Formula  Symmetry  Case  Method  Remark  Result
fcc platinum(111) deposited on cubic lanthanum aluminate (110)  -  -  ML-r2SCAN+rVV10 with HSE06 band edges  this method failed a lab check  n-type Schottky barrier 1.99 eV
Zn2BeS3  Imm2  (110) surface  ML-r²SCAN  -  surface energy σ 0.54 J/m²
CsK$_{2}$TeCl  Cmcm  -  ML-r2SCAN+rVV10  -  effective hole mass 1.93 m0
ruthenium dioxide (100) (rutile type)–gallium(010) interface  -  -  ML-r2SCAN+rVV10  this method failed a lab check  interfacial work of separation 2.34 J/m²
BiAs7O19  Pc  temperature: 300  ML-r²SCAN  -  isotopically pure average lattice thermal conductivity at 300 K (r2SCAN, BTE) 2.35 W m⁻¹ K⁻¹
NbCoNi6  C2/m  -  ML-r²SCAN  -  formation energy -0.09 eV per atom
Cs9K3Tl3InBi8S24  Pc  -  ML-r²SCAN  without LO-TO splitting  maximum zone-center phonon frequency (no LO-TO splitting) 330 cm⁻¹
double-layer GeAs$_{2}$Se$_{6}$  -  -  ML-r2SCAN+rVV10  this method failed a lab check  work of adhesion 0.284 J/m²
YAgTeS  P21/c  Mg on Y's site  ML-HSE06  further charges may be stable  charge-state transition level (0/−) referenced to the VBM 0.01 eV
Pd5Cu2Au  I4/mmm  (001) surface  ML-r²SCAN  -  work function Φ 5.01 eV
Sc3In2Al  P4/mmm  (001) surface  ML-r²SCAN  -  surface energy σ 1.43 J/m²
monolayer TiS3 on As(01-12)  -  -  ML-r2SCAN+rVV10  -  unrelaxed interfacial cleavage energy 0.37 J/m²